Rough figures, taken from calculations and perturbed at random

approximate HSE06 hybrid DFT predicts that Ta on Hf's site next to interstitial H in monoclinic HfO2 (P21/c) has an ε(-/0) − Ev of 5.29 eV.
approximate HSE06 hybrid DFT gives the Zn–Cr complex (Zn_Si–Cr_i) in diamond cubic Si an association energy for Zn_Si[0] + Cr_i[+] → (Zn_Si-Cr_i)[+] (isolated defects minus complex) of 1.76 eV.
approximate HSE06 hybrid DFT gives the Al–W complex (AlHf–WHf) in HfO4Zr (Pc) (modeled as an ordered alloy) an association energy for Al_Hf[-] + W_Hf[2+] → (Al_Hf-W_Hf)[+] (isolated defects minus complex) of 0.52 eV.
approximate HSE06 hybrid DFT predicts that the Hf–Nb complex (HfZr–NbZr) in monoclinic O2Zr has an association energy for Hf_Zr[0] + Nb_Zr[+] → (Hf_Zr-Nb_Zr)[+] (isolated defects minus complex) of 0.22 eV.